The numbers that follow are not calculations or measurements: all are machine-learned estimates of what the specified method would give. Some random noise has been added.

What does surrogate HSE06 give for the binding energy (cost of moving the two defects far apart, all species neutral) of a single Zr interstitial in the first coordination shell of Ga occupying one Al site in rhombohedral LaAlO3? 0.7 eV.
Next is the 1NN complex of the As-on-O substitution with the S_O substitutional defect in rhombohedral LaAlO3, where surrogate HSE06 puts the binding energy (drop in energy from two distant neutral defects to one neutral pair) at 0.8 eV.
For a system consisting of a complex of one Cr atom in place of a host Zn atom and a single vanadium atom replacing Zn at nearest-neighbour separation in zinc-blende ZnS, the surrogate HSE06 pair binding strength (energy by which the neutral pair lies below its separate neutral constituents) is about 1.0 eV.
Q: What is the surrogate HSE06 neutral-pair binding energy for a pair of adjacent defects in cubic BN comprising Mg at a site normally held by B and the S-on-N substitution? A: 4.4 eV.
Evaluating the pair binding strength (energy by which the neutral pair lies below its separate neutral constituents) for a single Cl atom replacing O and a single Ag interstitial side by side in θ-Al2O3 with surrogate HSE06 gives -0.5 eV.
Applied to the N-on-O substitution as a nearest neighbour of the Pt interstitial in tetragonal SrTiO3, surrogate HSE06 gives the pair binding strength (energy by which the neutral pair lies below its separate neutral constituents) as 3.5 eV.
With surrogate HSE06, the association energy (energy released on pairing, with all species neutral) for the 1NN complex of the Zn adatom with an adsorbed Ag atom in monolayer MoTe2 is 1.63 eV.
Modelling the nearest-neighbour configuration of the P_O substitutional defect and an interstitial Pd atom in hexagonal La2O3 (remark: all defects neutral) with surrogate HSE06, one finds that the defect-defect binding energy is 3.53 eV.
